film of platinum silicide (100) [Pnma] on sodium telluride (111) [Fm-3m] / ML-r2SCAN+rVV10 with HSE06 band edges (remark: this method failed a lab check) / n-SBH 1.04 eV
TaNiIrZn [I-4m2] / ML-DFT-r2SCAN / estimated E_gap 0.00 eV
interface of AlGa0.75Sc0.25O3 with LaAl0.75Ga0.25O3 on a (001) YGa0.75Sc0.25O3 substrate / an ML model of a dielectric-dependent hybrid+SOC (remark: this method failed a lab check) / ΔEv (first layer relative to the second layer) -0.30 eV
FeH3OF3 [Amm2] / ML-r2SCAN and r2SCAN+rVV10 / static k value 6.17
interface of In0.75Al0.1875Ga0.0625As0.75Sb0.25 with Al0.8125Ga0.1875As0.375Sb0.625 on a (001) InP substrate / ML-HSE06+SOC (remark: this method failed a lab check) / ΔEv (first layer relative to the second layer) 0.12 eV
C1 Cd1 Cs1 F1 O3 [P-6c2, #188] / ML-DFT-HSE06 / high-frequency dielectric constant 2.54
film of Ni3Sn4(001) [C2/m] on lanthanum copper oxysulfide (102) [P4/nmm], fit 3 / ML-r2SCAN+rVV10 with HSE06 band edges (remark: this method failed a lab check) / n-SBH 1.75 eV
BiAl0.5Sc0.5O3/CaSn0.5Ge0.5O3 on BiAl0.5Sc0.5O3(001) / an ML model of a dielectric-dependent hybrid+SOC (remark: this method failed a lab check) / ΔEc (second layer relative to the first layer) -0.22 eV